Estimates for ideal, clean interfaces

We ran ML-predicted r2SCAN+rVV10 on the interface between TiAl(101) and lithiophosphate-type Li3PO4(010) (remark: this method failed a lab check: a work of adhesion's change between two substrates) and found that its interface separation energy is 0.87 J m⁻².
We ran ML-predicted r2SCAN+rVV10 on R-3m PtCoO2(0001) on I-42d CuAlSe2(103) (remark: this method failed a lab check: work of separation) and found that its work of separation per unit area is 3.43 J m⁻².
We ran ML-predicted r2SCAN+rVV10 on AlSb(110) with a cubic ZrO2(110) overlayer and found that its work of separation per unit area is 1.31 J m⁻².
When Al(111) with a TiSi2(111) [Fddd] overlayer is calculated with ML-predicted r2SCAN+rVV10, the work of separation per unit area is 1.86 J m⁻².
We ran ML-predicted r2SCAN+rVV10 on LiTl(110) with a TaN(11-20) [P-6m2] overlayer and found that its work of separation per unit area is 2.46 J m⁻².
When P63/mmc Ti(10-11) on Cmc21 BaZnF4(010) is calculated with ML-predicted r2SCAN+rVV10 (remark: this method failed a lab check: work of separation), the work of separation per unit area is 1.02 J m⁻².
When SnO2(100) with a ZnF2(100) overlayer is calculated with ML-predicted r2SCAN+rVV10, the work of separation per unit area is 2.4 J m⁻².
When Pm-3m BaMoO3(100) on Pnma CaZrO3(010) is calculated with ML-predicted r2SCAN+rVV10 (remark: this method failed a lab check: work of separation), the work of separation per unit area is 2.69 J m⁻².
When InSe(0001) [P-6m2] with a Pt2Si(101) overlayer is calculated with ML-predicted r2SCAN+rVV10 (remark: this method failed a lab check: work of separation), the work of separation per unit area is 0.96 J m⁻².
When Cs2HgO2(110) with a Ge2ON2(100) overlayer is calculated with ML-predicted r2SCAN+rVV10, the work of separation per unit area is 0.87 J m⁻².
When ThP(100) with a Pb(111) overlayer is calculated with ML-predicted r2SCAN+rVV10, the work of separation per unit area is 0.98 J m⁻².
When SrGa4O7(001) with a ZrW2(110) overlayer is calculated with ML-predicted r2SCAN+rVV10 (remark: this method failed a lab check: work of separation), the work of separation per unit area is 2.71 J m⁻².
We ran ML-predicted r2SCAN+rVV10 on K(110) on VC(110) (rock salt structure) (remark: this method has passed no lab check, and failed one on pairs that react) and found that its interface separation energy is 1.33 J m⁻².
We ran ML-predicted r2SCAN+rVV10 on C2/m Sb2AsS2(20-1) on P-3m1 CaI2(0001) and found that its work of separation per unit area is 0.21 J m⁻².
We ran ML-predicted r2SCAN+rVV10 on AlInP2(112) [zincblende (110)] with a SrCN2(01-12) overlayer and found that its work of separation per unit area is 1.13 J m⁻².
When Pm-3m HfRu(110) on P63/mcm Hf5Al3N(10-10) is calculated with ML-predicted r2SCAN+rVV10, the work of separation per unit area is 4.51 J m⁻².